Predictions of a model fitted to DFT for real and hypothetical materials:

Formula	Symmetry	Functional	Refractive index at 589 nm (across c)
silver zirconium telluride Ag4ZrTe4	I-42m	ML-r2SCAN+rVV10 shifted to the HSE06 gap	3.43
Sn40Te7S32O	I-42m	ML-r2SCAN shifted to the HSE06 gap with spin–orbit coupling	4.45
N24H20BRb	I-42m	ML-r2SCAN+rVV10 shifted to the HSE06 gap	1.66
LaCoSO6	P312	ML-r2SCAN+U shifted to the HSE06 gap	2.05
K7Al10Sb9O39	R-3m	ML-r2SCAN shifted to the HSE06 gap with spin–orbit coupling	1.81
potassium barium bismuth oxide KBaBi3O7	P63mc	ML-r2SCAN shifted to the HSE06 gap	2.54
Cs2SiCl5Br	I4mm	ML-r2SCAN+rVV10 shifted to the HSE06 gap	1.78
Li7As2I	R3m	ML-r2SCAN shifted to the HSE06 gap	2.65
RbU2O5F	P4/mmm	ML-r2SCAN+U shifted to the HSE06 gap	1.96
silver mercury gallium sulfide AgHg2GaS4	I-42m	ML-r2SCAN shifted to the HSE06 gap	2.84
potassium tin uranium oxide K2SnUO6	R3	ML-r2SCAN shifted to the HSE06 gap	1.98
LiSr6Ga6TaO18	R-3	ML-r2SCAN shifted to the HSE06 gap	1.82
manganese bismuth telluride (Bi2MnTe4)	R-3m	ML-r2SCAN shifted to the HSE06 gap	6.04
BeCdSiGeN4	I-42m	ML-r2SCAN shifted to the HSE06 gap	2.23
CdMg3(CO3)4	R32	ML-r2SCAN shifted to the HSE06 gap	1.74
francium lead phosphide FrPbP	R3m	ML-r2SCAN shifted to the HSE06 gap with spin–orbit coupling	3.83